Machine-learning estimates, not calculations

ML-predicted HSE06 hybrid DFT gives Ba on Si's site next to Mg on Si's site in α-quartz SiO2 (P3221) (remark: shallow levels aren't counted) a (-/0) level's depth below the conduction band minimum of 4.72 eV.

estimated HSE06 hybrid DFT gives an oxygen–iodine defect pair (O$_{\mathrm{i}}$–I$_{\mathrm{O}}$) in monoclinic hafnium oxide (remark: shallow levels aren't counted) a (3+/5+) level's depth below the conduction band minimum of 5.33 eV.